Estimated by a model fitted to DFT

estimated DFT-HSE06 gives Ta_Hf-S_O in HfO₂ in Pca2₁ (remark: shallow levels aren't counted) a transition level above valence band (+7/+5) of 0.75 eV.

estimated DFT-HSE06 gives Ta_Ga-C_O in beta-Ga₂O₃ (remark: shallow levels aren't counted) a transition level above valence band (+2/0) of 2.65 eV.

surrogate DFT-HSE06 predicts that interstitial F next to interstitial Mn in monoclinic ZrO2 in P21/c (remark: shallow levels aren't counted) has a transition level above valence band (0/-1) of 3.76 eV.

surrogate DFT-HSE06 gives Na_Al-Hf_Al in alpha-Al₂O₃ (remark: shallow levels aren't counted) a transition level above valence band (-1/-2) of 7.68 eV.